These calculated values have been blurred a little, so none is exact

approximate HSE06 gives Ca migration by the interstitial mechanism in ZrO2 (P21/c) (monoclinic, charge +2) a migration barrier (within the (-1 0 2) plane) of 1.9 eV. approximate HSE06 gives Y occupying one Al site paired with La on the Al sublattice at nearest-neighbour distance in alpha-Al2O3 (R-3c) a binding energy associated with La_Al(+1) + Y_Al(+1) → La_Al–Y_Al(+2) of 0.52 eV. approximate r2SCAN gives C_i with charge -2 in HfZrO4 (ordered ferroelectric) a kinetic barrier to long-range diffusion (along [1 0 0]) of 1.84 eV. approximate HSE06 gives a N atom occupying a C site next to a V_C vacancy in 3C-SiC (F-43m) a pair binding energy (N_C(+1) + v_C(+2) → N_C–v_C(+3)) of -0.77 eV. approximate HSE06 gives the Be_Ga-Ti_Ga pair in β-Ga2O3 (C2/m) a binding energy when E_F lies at the conduction band's bottom of 0.09 eV. approximate HSE06 gives niobium substituting for hafnium beside nitrogen replacing an oxygen atom in monoclinic HfO2 (P21/c) (remark: the host may rearrange around N_O–Nb_Hf(+4); the host may rearrange around N_O(+3)) a complex binding energy, N_O(+3) + Nb_Hf(+1) → N_O–Nb_Hf(+4) of -0.34 eV. approximate HSE06 predicts that F on O's site next to a vacancy of Sc in bixbyite Sc2O3 (remark: the host may rearrange around F_O–v_Sc(+2); the host may rearrange around F_O–v_Sc(+1)) has a ε(+2/+1) above the valence band maximum of 0.77 eV. approximate HSE06 gives F at a site normally held by O paired with F substituting for O at nearest-neighbour distance in zircon-type HfSiO4 (remark: F_O–F_O(0) has rearranged away from the named sites; the host may rearrange around F_O–F_O(0); the host may rearrange around F_O–F_O(-2)) a thermodynamic 0/-2 level above the valence band of 6.39 eV. approximate r2SCAN gives interstitial Na with charge +1 in wurtzite AlN (remark: r2SCAN's barrier changed by +0.40 eV from the smaller supercell to the larger, so it may not be converged in the cell's size) a migration enthalpy (within the (0 0 1) plane) of 0.77 eV. approximate HSE06 gives Be vacancy in wurtzite BeO (P63mc) a 0/-1 transition level relative to the CBM (downward) of 8.15 eV. approximate HSE06 gives substitutional W on the Mo sublattice beside N in place of one S atom in 2H-MoS2 (P63/mmc) a binding energy when E_F lies at mid-gap of -0.06 eV. approximate HSE06 predicts that interstitial Au diffusion in GaN (P63mc) (wurtzite, charge +1) has an activation energy for migration (within the (0 0 1) plane) of 1.47 eV.